Compound & Symmetry & Functional & Elastic constant (C44) [GPa] \\
\hline
Na$_8$AlGa$_2$SnSb$_7$ & C2, monoclinic & ML-r2SCAN+rVV10 and r2SCAN & 11.5 \\
MgBeSe$_2$ & I$\bar{4}$2d, tetragonal & ML-r2SCAN+rVV10 and r2SCAN & 39.6 \\
ZrSiMn & Imma & ML-DFT (r2SCAN) & 110.6 \\
LiCdSiO$_3$(OH) & P2$_1$2$_1$2$_1$, orthorhombic & ML-DFT (r2SCAN) & 40.2 \\
K$_3$MgVBr$_9$ & P$\bar{1}$, triclinic & ML-r2SCAN+U+rVV10 & 9.7 \\
MgAl$_3$CuNi & P6/mmm, hexagonal & ML-DFT (r2SCAN) & 52.5 \\
Ca2SnO4 & P42/ncm & ML-DFT (r2SCAN) & 52.2 \\
BaSbPd$_4$PtRh$_2$ & Cmmm, orthorhombic & ML-DFT (r2SCAN) & 47.5 \\
Hf$_6$CN$_5$ & C2/m, monoclinic & ML-DFT (r2SCAN) & 200.2 \\
TaReSi & P-62m & ML-DFT (r2SCAN) & 158.5 \\
LaSb$_3$ & Pm$\bar{3}$m, cubic & ML-r2SCAN+rVV10 & 19.1 \\
Mg$_7$In$_2$Ag$_3$Pd$_8$ & P3, trigonal & ML-DFT (r2SCAN) & 29.6 \\
sodium zinc fluoride & Cmcm, orthorhombic & ML-DFT (r2SCAN) & 25.4 \\
P$_{20}$H$_{18}$I$_4$N$_4$O$_2$ & P$\bar{1}$, triclinic & ML-r2SCAN+rVV10 & 6.5 \\
Ni2PdGa3 & P4/mmm & ML-DFT (r2SCAN) & 79.2 \\
SrCaNi$_2$Si$_2$ & P4mm, tetragonal & ML-DFT (r2SCAN) & 30.9 \\
Cr$_2$PtO$_5$ & C2/c, monoclinic & ML-DFT (r2SCAN) & 114.8 \\
Sr3Ca2LaP6Pd6 & P4mm & ML-DFT (r2SCAN) & 42.6 \\
Ca$_3$Y$_3$Al$_{10}$Rh$_7$ & Cmmm, orthorhombic & ML-DFT (r2SCAN) & 47.2 \\
Sc$_2$GaCo$_{14}$ & P312, trigonal & ML-DFT (r2SCAN) & 57.7 \\
Mn6Al3V5Ni12Sn2 & P3m1 & ML-DFT (r2SCAN) & 50.1 \\
Zn$_6$Cd$_3$Co$_4$HgS$_6$ & P3m1, trigonal & ML-r2SCAN+rVV10 & 18.9 \\
TaMnPd6 & P4/mmm & ML-DFT (r2SCAN) & 110.1 \\
Zr$_2$MoSe$_6$ & P$\bar{1}$, triclinic & ML-r2SCAN+U & 24.6 \\
LiV$_2$O$_4$ & Pmmn, orthorhombic & ML-r2SCAN+U & 56.0 \\
Na$_3$PoF & Pm$\bar{3}$m, cubic & ML-DFT (r2SCAN) & 22.3 \\
triclinic Ca2Fe6Co4GeBPd6 & P-1 & ML-DFT (r2SCAN) & 49.8 \\
KLaP$_2$O$_7$ & P2$_1$/c, monoclinic & ML-DFT (r2SCAN) & 26.0 \\
La$_2$MgAu$_4$As$_3$ & P$\bar{4}$m2, tetragonal & ML-DFT (r2SCAN) & 30.2 \\
Mg3Pd2W3 & Pmmm & ML-DFT (r2SCAN) & 87.6 \\
TiMo$_3$As$_4$ & Pm, monoclinic & ML-DFT (r2SCAN) & 115.9 \\
GeMn$_3$O$_9$ & Cc, monoclinic & ML-r2SCAN+U and HSE06 & 64.7 \\